Estimated by a model fitted to DFT

At the ML-predicted HSE06 level, C on Se's site next to C on W's site in 2H-WSe2 (space group P63/mmc) shows a complex binding energy (isolated defects minus complex) for Fermi energy at mid-gap of 0.29 eV.
At the estimated HSE06 level, Ti on Si's site next to interstitial Cr in 4H-SiC (space group P63mc) shows a complex binding energy (isolated defects minus complex) for Fermi energy at the conduction band edge of 0.98 eV.
According to estimated HSE06, the complex formed by a H interstitial defect and Te incorporated on the O sublattice in α-quartz SiO₂ (space group P3₂21) (remark: shallow levels aren't counted) has a (+/-) charge transition level above the VBM of 5.12 eV.
According to ML-HSE06, N migration by the interstitial mechanism in Y2O3 (space group Ia-3) (bixbyite, charge -1) has a migration barrier of 1.68 eV.
At the estimated HSE06 level, the complex formed by a Mn interstitial defect and Fe incorporated on the Si sublattice in ZrSiO₄ (space group I4₁/amd) (remark: shallow levels aren't counted) shows a (3+/2+) charge transition level above the VBM of 1.2 eV.
According to ML-HSE06, the complex formed by a Cu interstitial defect and W incorporated on the Hf sublattice in monoclinic HfO₂ (remark: shallow levels aren't counted) has a (4+/3+) charge transition level above the VBM of 1.73 eV.
According to estimated HSE06, the complex formed by a Ni interstitial defect and a N-on-Si antisite in sinoite (Si₂N₂O) (remark: shallow levels aren't counted) has a (2+/+) charge transition level above the VBM of 0.48 eV.
According to ML-predicted r²SCAN, interstitial Pd (Pdᵢ) diffusion in AlN (q = +1) has a migration barrier of 0.99 eV.
At the estimated HSE06 level, the complex formed by a Cr interstitial defect and Mg incorporated on the Hf sublattice in HfZrO₄ (space group Pc) (long-range-ordered alloy) (remark: shallow levels aren't counted) shows a (0/-) charge transition level above the VBM of 3.42 eV.
At the surrogate HSE06 level, the complex formed by La incorporated on the Al sublattice and C incorporated on the O sublattice in theta-Al₂O₃ shows a complex binding energy (isolated defects minus complex) for (C_O-La_Al) (q = +3) formed from C_O (q = +3) + La_Al (q = 0) of 1.4 eV.
According to ML-HSE06, the complex formed by Ti incorporated on the Ge sublattice and Si incorporated on the Ge sublattice in α-quartz GeO₂ (space group P3₁21) (remark: shallow levels aren't counted) has a (+/0) charge transition level above the VBM of 0.42 eV.
At the ML-estimated HSE06 level, the complex formed by substitutional Ni and substitutional Mn in Si shows a complex binding energy (isolated defects minus complex) for (Mn_Si-Ni_Si) (q = -1) formed from Mn_Si (q = 0) + Ni_Si (q = -1) of 1.08 eV.
According to estimated r²SCAN, Zr migration by the interstitial mechanism in ZnTe (space group F-43m) (zinc-blende, charge 0) has a migration barrier of 1.26 eV.
According to ML-predicted HSE06, the complex formed by a Ni interstitial defect and a Cl interstitial defect in fluorite CeO₂ (remark: shallow levels aren't counted) has a (2+/+) charge transition level below the CBM of 1.28 eV.
According to ML-estimated HSE06, the complex formed by N incorporated on the O sublattice and Be incorporated on the Hf sublattice in hafnon (HfSiO₄) (remark: shallow levels aren't counted) has a (+/0) charge transition level above the VBM of 2.28 eV.
At the ML-predicted HSE06 level, W on In's site next to W on In's site in InGaZnO4 (space group P2/m) (an ordered alloy) shows a complex binding energy (isolated defects minus complex) for (W_In-W_In) (q = +3) formed from W_In (q = +1) + W_In (q = +2) of -0.22 eV.
At the ML-HSE06 level, the complex formed by interstitial O and C incorporated on the O sublattice in hexagonal La₂O₃ (space group P3̄m1) shows a complex binding energy (isolated defects minus complex) for (C_O-Oᵢ) (q = +4) formed from C_O (q = +6) + Oᵢ (q = -2) of 3.69 eV.
At the estimated HSE06 level, the complex formed by a F interstitial defect and W incorporated on the Sc sublattice in cubic Sc₂O₃ shows a complex binding energy (isolated defects minus complex) for (W_Sc-Fᵢ) (q = -3) formed from W_Sc (q = -2) + Fᵢ (q = -1) of -0.25 eV.
At the ML-predicted HSE06 level, the complex formed by La incorporated on the B sublattice and C incorporated on the B sublattice in h-BN shows a complex binding energy (isolated defects minus complex) for neutral pair from neutral constituents of 0.92 eV.
At the ML-HSE06 level, Al on Zr's site next to Cd on Zr's site in monoclinic ZrO2 (space group P21/c) (remark: shallow levels aren't counted) shows a (0/-) charge transition level above the VBM of 0.97 eV.
According to ML-HSE06, Ru migration by the interstitial mechanism in YOF (space group R-3m) (rhombohedral, charge +2) has a migration barrier of 2.69 eV.
According to surrogate HSE06, the complex formed by N incorporated on the As sublattice and Al incorporated on the Ga sublattice in GaAs has a complex binding energy (isolated defects minus complex) for neutral pair from neutral constituents of 0.27 eV.
According to ML-estimated HSE06, the complex formed by Hf incorporated on the Zn sublattice and Ca incorporated on the Zn sublattice in ZnO has a complex binding energy (isolated defects minus complex) for neutral pair from neutral constituents of 0.11 eV.
At the ML-HSE06 level, the complex formed by interstitial O and N incorporated on the O sublattice in β-Ga₂O₃ (space group C2/m) shows a complex binding energy (isolated defects minus complex) for neutral pair from neutral constituents of 0.65 eV.